* 73In2O3·27Ga2O3 glass: ML-DFT (r2SCAN) (remark: a learned potential made the glass) static relative permittivity 15.1
* junction between AlSb0.625As0.375 and In0.0625Al0.75Ga0.1875As (substrate: InP(001)): ML-HSE06+SOC (remark: this method failed a lab check) valence-band edge of AlAs0.375Sb0.625 above that of In0.0625Al0.75Ga0.1875As 0.41 eV
* Cr2GeO4F2 (Pnma): ML-hybrid DFT (HSE06) ε_inf 3.36
* ZrTiHg4(10-13) surface (P6/mmm): ML-DFT (r2SCAN) surface energy γ 0.91 J/m²
* TiSiOF6(11-3) surface (P-1), from the bulk band edges: ML-DFT (r2SCAN) E_vac − E_VBM 10.56 eV
* Ba3Pt4Bi4 (Immm): ML-DFT (r2SCAN) E_f -0.75 eV atom⁻¹
* CaHfN2 (I41/amd), Cu_i, at the allowed chemical potentials that minimize its formation energy: ML-r2SCAN with HSE06 band edges (remark: further charges may be stable) defect formation enthalpy with the Fermi energy at midgap 3.09 eV
* Sc dissolved in Pt at 550 K: ML-DFT (r2SCAN) grain boundary segregation free energy -0.17 eV